# Values estimated by a neural network (not simulated directly)

an ML model of the study of a defect (r2SCAN+rVV10, against HSE06's band edges) run on InMo3Re3Te6Se2 (space group R3), interstitial H (remark: further charges may be stable) finished: defect's formation energy in mid-gap, under the growth that favours it = 1.3 eV
an ML model of the study of a defect (r2SCAN, against HSE06's band edges) run on SrGa2O4 (space group P21/c), Mg on Ga's site (remark: further charges may be stable) finished: defect's formation energy in mid-gap, under the growth that favours it = 1.1 eV
ML-r2SCAN with HSE06 band edges run on orthorhombic In3TiSb3CO16 (space group Cmcm, No. 63), interstitial In, defect formation energy minimized over growth conditions (remark: further charges may be stable) finished: formation energy with Fermi level in mid gap = 0.7 eV
ML-r2SCAN with HSE06 band edges run on tetragonal SnIn2CdP4 (space group I-42m, No. 121), Rh at an interstitial site, defect formation energy minimized over growth conditions (remark: further charges may be stable) finished: formation energy with Fermi level in mid gap = 2.8 eV
an ML model of the study of a defect (r2SCAN, against HSE06's band edges) run on orthorhombic Mg2SrO3 (space group Immm, No. 71), Be at an interstitial site (remark: further charges may be stable) finished: defect's formation energy in mid-gap, under the growth that favours it = 0.7 eV
an ML model of the study of a defect (r2SCAN, against HSE06's band edges, with one trapped carrier's self-interaction removed) run on β-HfB2O5, K at an interstitial site (remark: further charges may be stable) finished: defect's formation energy in mid-gap, under the growth that favours it = 7.1 eV
ML-r2SCAN with HSE06 band edges run on orthorhombic Li3AsSe4 (space group Pmn2_1, No. 31), antisite Se on the Li sublattice, defect formation energy minimized over growth conditions (remark: further charges may be stable) finished: formation energy with Fermi level in mid gap = 1.3 eV
ML-r2SCAN with HSE06 band edges run on triclinic CaGeO4 (space group P1, No. 1), interstitial Ca, defect formation energy minimized over growth conditions (remark: further charges may be stable) finished: formation energy with Fermi level in mid gap = 3.6 eV
an ML model of the study of a defect (r2SCAN, against HSE06's band edges) run on PbMg39O40 (space group C2/m), interstitial Cu (remark: further charges may be stable) finished: defect's formation energy in mid-gap, under the growth that favours it = 5.0 eV
ML-r2SCAN with HSE06 band edges run on monoclinic ZnAs2, missing As atom, defect formation energy minimized over growth conditions (remark: further charges may be stable) finished: formation energy with Fermi level in mid gap = 1.9 eV
ML-r2SCAN with HSE06 band edges run on tetragonal ZrTe2O6 (space group P4_12_12, No. 92), missing O atom, defect formation energy minimized over growth conditions (remark: further charges may be stable) finished: formation energy with Fermi level in mid gap = 1.3 eV
ML-r2SCAN+rVV10 with HSE06 band edges run on Ba2MgAs2 (space group Cmc21), Pr on Ba's site, in the growth that favours it most (remark: further charges may be stable) finished: formation energy with Fermi level in mid gap = 0.0 eV
an ML model of the study of a defect (r2SCAN, against HSE06's band edges, with one trapped carrier's self-interaction removed) run on cubic ordered ZnSe0.875S0.125 (space group F-43m, No. 216), Sn on the S site (remark: further charges may be stable) finished: defect's formation energy in mid-gap, under the growth that favours it = 2.3 eV
ML-r2SCAN with HSE06 band edges run on ZnCO3 (space group R-3c), S on O's site, in the growth that favours it most (remark: further charges may be stable) finished: formation energy with Fermi level in mid gap = 2.2 eV
ML-r2SCAN with HSE06 band edges run on tetragonal GaCd2CuS4 (space group I-4, No. 82), antisite Cu on the Ga sublattice, defect formation energy minimized over growth conditions (remark: further charges may be stable) finished: formation energy with Fermi level in mid gap = 0.5 eV
ML-r2SCAN with HSE06 band edges run on RaBe2Si2O7 (space group Pmn21), O vacancy, in the growth that favours it most (remark: further charges may be stable) finished: formation energy with Fermi level in mid gap = 1.2 eV
ML-r2SCAN with HSE06 band edges run on triclinic TiZrCa2Si2O10 (space group P-1, No. 2), Sn on the Si site, defect formation energy minimized over growth conditions (remark: further charges may be stable) finished: formation energy with Fermi level in mid gap = 1.4 eV
an ML model of the study of a defect (r2SCAN, against HSE06's band edges) run on rhombohedral GdTbO3 (space group R-3, No. 148), missing O atom (remark: further charges may be stable) finished: defect's formation energy in mid-gap, under the growth that favours it = -0.6 eV
an ML model of the study of a defect (r2SCAN, against HSE06's band edges) run on cubic InP (space group F-43m, No. 216), Zn at an interstitial site (remark: further charges may be stable) finished: defect's formation energy in mid-gap, under the growth that favours it = 1.5 eV
ML-r2SCAN+rVV10 with HSE06 band edges run on Ba2GaGeN (space group P21/m), Au on Ba's site, in the growth that favours it most (remark: further charges may be stable) finished: formation energy with Fermi level in mid gap = 2.4 eV
ML-r2SCAN with HSE06 band edges run on monoclinic TaLaO4 (space group P2_1/c, No. 14), N on the O site, defect formation energy minimized over growth conditions (remark: further charges may be stable) finished: formation energy with Fermi level in mid gap = 1.5 eV
an ML model of the study of a defect (r2SCAN, against HSE06's band edges) run on rhombohedral VCuO3 (space group R-3, No. 148), Zn on the vanadium site (remark: further charges may be stable) finished: defect's formation energy in mid-gap, under the growth that favours it = 2.1 eV
ML-r2SCAN with HSE06 band edges run on trigonal GeO2 (space group P3_121, No. 152), Ga on the Ge site, defect formation energy minimized over growth conditions (remark: further charges may be stable) finished: formation energy with Fermi level in mid gap = 1.7 eV
ML-r2SCAN with HSE06 band edges run on orthorhombic SnO2 (space group Pbcn, No. 60), Co on the Sn site, defect formation energy minimized over growth conditions (remark: further charges may be stable) finished: formation energy with Fermi level in mid gap = 2.0 eV
ML-r2SCAN with HSE06 band edges run on tetragonal ZnCd2MgTe4 (space group I-42m, No. 121), antisite Te on the Mg sublattice, defect formation energy minimized over growth conditions (remark: further charges may be stable) finished: formation energy with Fermi level in mid gap = 1.5 eV
ML-r2SCAN+rVV10 with HSE06 band edges run on monoclinic HfCuRbSe3 (space group P2_1/m, No. 11), antisite Cu on the Hf sublattice, defect formation energy minimized over growth conditions (remark: further charges may be stable) finished: formation energy with Fermi level in mid gap = 0.8 eV
ML-r2SCAN with HSE06 band edges run on monoclinic C16H16O5 (space group P2_1, No. 4), antisite C on the H sublattice, defect formation energy minimized over growth conditions (remark: further charges may be stable) finished: formation energy with Fermi level in mid gap = 1.6 eV
ML-r2SCAN with HSE06 band edges run on trigonal NpLi2N2 (space group P-3m1, No. 164), missing N atom, defect formation energy minimized over growth conditions (remark: further charges may be stable) finished: formation energy with Fermi level in mid gap = 0.9 eV
ML-r2SCAN+rVV10 with HSE06 band edges run on Ba3Al3As5 (space group R-3c), La on Ba's site, in the growth that favours it most (remark: further charges may be stable) finished: formation energy with Fermi level in mid gap = 0.5 eV
ML-r2SCAN+rVV10 with HSE06 band edges run on Ga4AlSb5 (space group R3m), interstitial Mg, in the growth that favours it most (remark: further charges may be stable) finished: formation energy with Fermi level in mid gap = 1.7 eV
an ML model of the study of a defect (r2SCAN+rVV10, against HSE06's band edges, with one trapped carrier's self-interaction removed) run on rhombohedral ordered Mg0.8Zn0.2Se (space group R3m, No. 160), Co on the Zn site (remark: further charges may be stable) finished: defect's formation energy in mid-gap, under the growth that favours it = 0.2 eV
ML-r2SCAN with HSE06 band edges run on polar orthorhombic ZrO2, Ag at an interstitial site, defect formation energy minimized over growth conditions (remark: further charges may be stable) finished: formation energy with Fermi level in mid gap = 5.4 eV